Neural-network predictions for known or invented materials.

We ran ML-DFT (r2SCAN) on Ba$_{3}$Ge$_{4}$S (No. 140) and found that its electronic dielectric permittivity ε$_{el}$ (r2SCAN meta-GGA) is 10.5.
When Sr$_{3}$Co(CN)$_{3}$ (No. 176) is calculated with ML-DFT (r2SCAN), the electronic part of the relative permittivity (ε$_{el}$) is 5.64.
We ran ML-HSE06, on the structure from r2SCAN+U on NiGeO$_{3}$ (No. 148) and found that its electronic part of the relative permittivity (ε$_{el}$) is 4.06.
We ran ML-DFT (r2SCAN) on ScAsN2 (I-42d) and found that its electronic dielectric permittivity ε$_{el}$ (r2SCAN meta-GGA) is 7.79.
When AcSbS$_{3}$ (No. 62) is calculated with ML-DFT (r2SCAN), the electronic dielectric permittivity ε$_{el}$ (r2SCAN meta-GGA) is 8.3.
When Ba$_{2}$Ge$_{5}$Ti$_{3}$O$_{18}$ (No. 174) is calculated with ML-DFT (r2SCAN), the electronic dielectric permittivity ε$_{el}$ (r2SCAN meta-GGA) is 3.83.
We ran ML-hybrid DFT (HSE06) on Ba$_{2}$Zr$_{7}$O$_{16}$ (No. 148) and found that its electronic part of the relative permittivity (ε$_{el}$) is 4.28.
We ran ML-r2SCAN and HSE06 on Gd2In4O9 (P-1) and found that its electronic part of the relative permittivity (ε$_{el}$) is 4.07.
When double perovskite Sr$_{2}$CaUO$_{6}$ is calculated with ML-DFT (r2SCAN), the electronic part of the relative permittivity (ε$_{el}$) is 3.78.
We ran ML-HSE06, on the structure from r2SCAN+U on CrFe$_{2}$Ni$_{2}$F$_{11}$ (No. 12) and found that its electronic part of the relative permittivity (ε$_{el}$) is 2.44.
We ran ML-hybrid DFT (HSE06) on double perovskite Nd2ZnIrO6 and found that its electronic part of the relative permittivity (ε$_{el}$) is 5.32.
We ran ML-DFT (r2SCAN) on Li8As2Te (R-3m) and found that its electronic dielectric permittivity ε$_{el}$ (r2SCAN meta-GGA) is 6.16.
When Li$_{6}$SnF$_{8}$ (No. 139) is calculated with ML-r2SCAN+U and HSE06, the electronic part of the relative permittivity (ε$_{el}$) is 2.45.
When ZrF4 (C2/c) is calculated with ML-DFT (r2SCAN), the electronic dielectric permittivity ε$_{el}$ (r2SCAN meta-GGA) is 2.77.
When Mg$_{2}$Ga$_{3}$CrS$_{8}$ (No. 166) is calculated with ML-r2SCAN and HSE06, the electronic part of the relative permittivity (ε$_{el}$) is 6.14.
We ran ML-hybrid DFT (HSE06) on Fr$_{2}$NaCoH$_{6}$ (No. 164) and found that its electronic part of the relative permittivity (ε$_{el}$) is 3.01.
When Li$_{2}$TaO$_{3}$ (No. 26) is calculated with ML-DFT (r2SCAN), the electronic part of the relative permittivity (ε$_{el}$) is 5.44.
When CaSi$_{2}$ (No. 62) is calculated with ML-DFT (r2SCAN), the electronic dielectric permittivity ε$_{el}$ (r2SCAN meta-GGA) is 13.6.
We ran ML-hybrid DFT (HSE06) on Cu$_{2}$CrGaO$_{4}$ (No. 164) and found that its electronic part of the relative permittivity (ε$_{el}$) is 5.14.
When Ba$_{2}$Ga$_{2}$O$_{5}$ (No. 46) is calculated with ML-DFT (r2SCAN), the electronic part of the relative permittivity (ε$_{el}$) is 3.91.
When MgSiAg$_{2}$Te$_{6}$S$_{7}$ (No. 31) is calculated with ML-hybrid DFT (HSE06), the electronic part of the relative permittivity (ε$_{el}$) is 8.2.
When Zn$_{3}$Ga$_{7}$Sn$_{3}$N$_{13}$ (No. 173) is calculated with ML-DFT (r2SCAN), the electronic dielectric permittivity ε$_{el}$ (r2SCAN meta-GGA) is 6.39.
We ran ML-hybrid DFT (HSE06) on Mg$_{3}$Sc$_{2}$Fe$_{3}$Ag$_{3}$Se$_{2}$F$_{20}$ (No. 163) and found that its electronic part of the relative permittivity (ε$_{el}$) is 2.79.
We ran ML-r2SCAN and r2SCAN+rVV10 on MoO$_{3}$ (No. 14) and found that its electronic part of the relative permittivity (ε$_{el}$) is 5.48.
We ran ML-hybrid DFT (HSE06) on Co9O10 (P-1) and found that its electronic part of the relative permittivity (ε$_{el}$) is 5.77.
When SrMnF4 (I4/mcm) is calculated with ML-r2SCAN+U and HSE06, the electronic part of the relative permittivity (ε$_{el}$) is 2.18.
When InGa$_{7}$HgAs$_{10}$ (No. 20) is calculated with ML-DFT (r2SCAN), the electronic dielectric permittivity ε$_{el}$ (r2SCAN meta-GGA) is 14.1.
When EuPS$_{3}$ (No. 14) is calculated with ML-r2SCAN and HSE06, the electronic part of the relative permittivity (ε$_{el}$) is 4.88.
When C$_{5}$H$_{8}$O$_{3}$S (No. 2) is calculated with ML-DFT (r2SCAN), the electronic part of the relative permittivity (ε$_{el}$) is 2.59.
We ran ML-hybrid DFT (HSE06) on Cs$_{3}$Y$_{3}$SiS$_{7}$ (No. 4) and found that its electronic part of the relative permittivity (ε$_{el}$) is 4.72.
When TlAl(CO$_{3}$)$_{2}$ (No. 148) is calculated with ML-DFT (r2SCAN), the electronic dielectric permittivity ε$_{el}$ (r2SCAN meta-GGA) is 3.05.
We ran ML-DFT (r2SCAN) on MgTaNbO$_{6}$ (No. 40) and found that its electronic dielectric permittivity ε$_{el}$ (r2SCAN meta-GGA) is 4.82.